Output of a DFT surrogate for possibly hypothetical materials.

formula	functional	remark	electron barrier [eV]
Nb<sub>5</sub>Si<sub>3</sub>/InAlP<sub>2</sub>(110) stack	ML-r2SCAN with HSE06 band edges	this method failed a lab check	0.95
ScCu/Si(001) stack	ML-r2SCAN with HSE06 band edges	this method failed a lab check	0.08
ZrNi2Si2 on Ge(001)	ML-r2SCAN with HSE06 band edges	this method failed a lab check	0.60
Hf5Si3 on Si(001), with segregated Zn	ML-r2SCAN with HSE06 band edges	this method failed a lab check	0.33
ScIn<sub>3</sub>/GaP(001) stack	ML-r2SCAN with HSE06 band edges	this method failed a lab check	0.83
Sc<sub>5</sub>Si<sub>3</sub>/GaN(10-10) stack	ML-r2SCAN with HSE06 band edges	this method failed a lab check	0.75
TiRh3 on CdSe(000-1)	ML-r2SCAN with HSE06 band edges	this method failed a lab check	0.23
TiAl<sub>3</sub>/ZnS(110) stack	ML-r2SCAN with HSE06 band edges	this method failed a lab check	1.10
Zr<sub>2</sub>Si/ZnTe(001) stack	ML-r2SCAN with HSE06 band edges	this method failed a lab check	1.19
Hf<sub>4</sub>CuSi<sub>4</sub>/β-Ga<sub>2</sub>O<sub>3</sub>(001) stack	ML-r2SCAN with HSE06 band edges	this method failed a lab check	-0.05
ZrIr2 on H-terminated diamond(111)	ML-r2SCAN with HSE06 band edges	this method failed a lab check	4.05
Sr5Si3 on c-BN(110)	ML-r2SCAN with HSE06 band edges	this method failed a lab check	1.92
WB/Si(001) stack	ML-r2SCAN with HSE06 band edges	this method failed a lab check	0.58
V<sub>3</sub>Sn/GaAs(110) stack	ML-r2SCAN with HSE06 band edges	this method failed a lab check	0.58
PdGa<sub>5</sub>/SiGe(001) stack	ML-r2SCAN with HSE06 band edges	this method failed a lab check	0.80
WGe2 on 6H-SiC(0001)	ML-r2SCAN with HSE06 band edges	this method failed a lab check	1.25
CuAl/GaAs(001) stack	ML-r2SCAN with HSE06 band edges	this method failed a lab check	0.57
ErBi/AlGaN<sub>2</sub>(10-10) stack	ML-r2SCAN with HSE06 band edges	this method failed a lab check; 4f levels left out	1.59
PdCoO2 on N-terminated diamond(001)	ML-r2SCAN with HSE06 band edges	this method failed a lab check	3.40
MgCu<sub>2</sub>/AlGaN<sub>2</sub>(0001) stack	ML-r2SCAN with HSE06 band edges	this method failed a lab check	2.07
Nb3In on ZnO(10-10)	ML-r2SCAN with HSE06 band edges	this method failed a lab check	-0.11
VCoSi/SiGe(110) stack	ML-r2SCAN with HSE06 band edges	this method failed a lab check	0.66
Zr<sub>2</sub>Pd/AlGaN<sub>2</sub>(10-10) stack	ML-r2SCAN with HSE06 band edges	this method failed a lab check	1.48
Zr<sub>3</sub>Co/InGaP<sub>2</sub>(110) stack	ML-r2SCAN with HSE06 band edges	this method failed a lab check	0.78